Estimates, from a fitted model

For each compound: ML-estimated band gap [electronvolts]; ML-estimated Debye temperature Θ_D [kelvin]; ML-estimated bulk modulus [gigapascals]; ML-estimated volume per atom [Å^3]
Al$_{0.85}$In$_{0.15}$Sb | 1.58 274 55 30
K$_{10}$MgAs$_4$ | 0.97 197 17.5 36
InSb$_{0.9}$P$_{0.1}$ | 0.20 210 49.8 33
Ag$_2$SnHgSe$_3$S | 0.99 154 40.5 26
orthorhombic Ce$_4$AlAsS$_9$ (Aea2, no. 41) | 2.14 279 60 24
YWClO4 (C2/m) | 3.93 286 65 17.3
La0.96Fe0.25Co0.75O3 | 0.84 416 155 11.5
Hf$_{0.3}$Ta$_{1.7}$N$_{3.03}$O$_{0.12}$ | 1.63 472 278 11.2
Te$_{0.85}$Se$_{0.15}$ | 0.52 151 19.6 33
Ba$_3$V$_2$S$_4$O$_{16}$ | 2.58 330 48.4 14.2
Na0.96Rb0.04SbTe2 | 0.55 168 24.9 32
CuCr$_{0.1}$C$_{1.9}$S$_4$ | 1.71 213 17.1 21
K3La3Sn2S8 | 2.49 224 32.0 29
Gd3C2Br2N5 | 3.65 269 69 17.5
CsNbMoO$_6$ | 3.27 297 57 16.5
TmH$_2$BrO$_2$ | 5.38 303 56 12.6
monoclinic LiB$_{0.9}$N$_{0.1}$O$_2$ (P2$_1$/c, no. 14) | 4.69 595 54 9.4
YK(SiO$_3$)$_2$ | 6.87 488 70 14.1
Sn2Au3F17 | 3.05 180 17.8 14.7
orthorhombic Ba$_4$Zr$_{1.5}$Pt$_{1.5}$O$_{10}$ (Cmce, no. 64) | 2.47 354 122 15.1
ErNbSe$_4$ | 1.01 221 55 24
Rb2NbCdBiO6 | 3.11 288 74 16.7
W0.99Mo0.01Se2 (P63/mmc) | 1.54 234 51 20
CsMo0.8W0.2O2F3 (Imma) | 3.74 190 20.8 17.9
CdTeS$_3$ | 1.97 205 32.8 24
MgAg2TiS4 | 1.88 225 53 22
Ba2Ho4HfGeO12 | 5.02 407 143 14.3
Sr$_3$V$_2$Se$_9$ | 1.09 183 33.2 26
triclinic ScH$_3$GaBr$_3$ (P-1, no. 2) | 4.09 173 12.3 22
Sr2CoCl0.94I0.06O3 | 1.99 332 82 15.6
PrVCo$_2$O$_6$ | 1.73 399 107 12.2
K$_2$Sn(AsO$_3$)$_2$ | 3.83 318 44.3 15.8